ML estimates for materials that may not exist (not calculations)

Formula	Method	Remark	Work of separation [J m-2]
Bi(0001) deposited on MoB(110)	ML-r²SCAN+rVV10	this method failed a lab check	1.15
Ga(010) deposited on LaB$_6$(111)	ML-r²SCAN+rVV10	this method failed a lab check	1.37
Ga(010) deposited on MoO$_2$(100)	ML-r²SCAN+rVV10	this method failed a lab check	1.24
Li(110) deposited on Li-terminated LiAlO$_2$(101)	ML-r²SCAN+rVV10	this method failed a lab check	0.81
Mo(110) deposited on MgGa$_2$O$_4$(001)	ML-r²SCAN+rVV10	this method failed a lab check	1.35
CuPd(110) deposited on BaO(110)	ML-r²SCAN+rVV10	this method failed a lab check	1.30
Au(001) deposited on VC(001)	ML-r²SCAN+rVV10	this method failed a lab check	1.83
Al(111) deposited on Ni$_2$Si(100)	ML-r²SCAN+rVV10	this method failed a lab check	3.16
Cr(110) deposited on LiF(110)	ML-r²SCAN+rVV10	this method failed a lab check	0.75
Os(0001) deposited on CaTiO$_3$(100)	ML-r²SCAN+rVV10	this method failed a lab check	1.32
Mo(110) on La2SiO5(100) (X1 oxyorthosilicate structure)	ML-r²SCAN+rVV10	this method failed a lab check	1.32
Rh(111) deposited on Pt$_2$Si(100)	ML-r²SCAN+rVV10	this method failed a lab check	3.90
RuAl(110) on TiO2-ended SrTiO3(001) (cubic perovskite structure)	ML-r²SCAN+rVV10	this method failed a lab check	1.70
Ru(0001) on KBr(110) (rock salt structure)	ML-r²SCAN+rVV10	this method failed a lab check	0.58
Al(111) deposited on MgTiO$_3$(10−14)	ML-r²SCAN+rVV10	this method failed a lab check	1.00
Pb(001) on Zr-ended ZrB2(0001) (aluminium diboride structure)	ML-r²SCAN+rVV10	this method failed a lab check	2.54
CoAl(110) deposited on N-terminated ε-TaN-type TaN(11−21)	ML-r²SCAN+rVV10	this method failed a lab check	2.94
Na(110) deposited on Ta$_3$N$_5$(011)	ML-r²SCAN+rVV10	this method failed a lab check	1.04
NiAl(110) deposited on Sn-terminated Zr$_2$SnC(0001)	ML-r²SCAN+rVV10	this method failed a lab check	2.29
CuPd(110) deposited on corundum-type Al$_2$O$_3$(11−20)	ML-r²SCAN+rVV10	this method failed a lab check	1.31
Ir(001) on NaTaO3(120) (orthorhombic perovskite structure)	ML-r²SCAN+rVV10	this method failed a lab check	1.32
Pb(001) deposited on RhSi(110)	ML-r²SCAN+rVV10	this method failed a lab check	1.30
Na(110) deposited on MgO(001)	ML-r²SCAN+rVV10	this method failed a lab check	0.29
Pt(111) deposited on MgB$_2$(10−11)	ML-r²SCAN+rVV10	this method failed a lab check	4.10
Pt(001) on N-ended TaN(10−12) (tungsten carbide structure)	ML-r²SCAN+rVV10	this method failed a lab check	2.62
CuPd(110) on MgWO4(010) (wolframite structure)	ML-r²SCAN+rVV10	this method failed a lab check	0.79
Sb(0001) deposited on LaScO$_3$(001)	ML-r²SCAN+rVV10	this method failed a lab check	0.39
Ag(111) deposited on BaF$_2$(111)	ML-r²SCAN+rVV10	this method failed a lab check	0.42
Cu$_3$Au(111) deposited on baddeleyite-type ZrO$_2$(−111)	ML-r²SCAN+rVV10	this method failed a lab check	0.92
Sr(001) deposited on Ta-terminated Ta$_2$N(10−11)	ML-r²SCAN+rVV10	this method failed a lab check	2.06
RuAl(110) on MgWO4(010) (wolframite structure)	ML-r²SCAN+rVV10	this method failed a lab check	0.85
Cr(110) on NaTaO3(120) (orthorhombic perovskite structure)	ML-r²SCAN+rVV10	this method failed a lab check	1.66